Compound; Space group; Case; Theory; Remark; Result
GaRb2F5; C2/c; gallium interstitial (Ga(i)); ML-HSE06 hybrid DFT; further charges may be stable; charge-state transition level (+1/0) referenced to the VBM 6.26 eV
LaScO3; P21/c; -; ML-r2SCAN meta-GGA; -; mh* 3.3 m_0
Sc3Cu3Li5GeO12; P-1; -; ML-r2SCAN+U; -; high-frequency dielectric constant 4.20
I4/mmm Sr2TiO4(110) on Im-3m Ta(110), fit 2; -; -; ML-r2SCAN+rVV10; this method failed a lab check; work of separation per unit area 2.36 J m⁻²
a-In0.51Hf0.49O1.745; -; -; ML-r2SCAN meta-GGA; a learned potential made the glass; static dielectric constant 17.8
β-Al0.75Ga1.25O3/β-Al0.5In0.5GaO3 heterojunction, strained to β-AlGaO3 (010); -; -; an ML model of a dielectric-dependent hybrid + SOC; this method failed a lab check; valence band offset of β-Al0.75Ga1.25O3 with respect to β-Al0.5In0.5GaO3 -0.28 eV
Pt2GaZnSc4; R-3m; -; ML-r2SCAN meta-GGA; -; predicted band gap 0.00 eV
β-Al0.75Ga1.25O3/β-AlGaO3 heterojunction, strained to β-Al0.25Ga1.75O3 (001); -; -; an ML model of a dielectric-dependent hybrid + SOC; this method failed a lab check; conduction band offset of β-AlGaO3 with respect to β-Al0.75Ga1.25O3 0.28 eV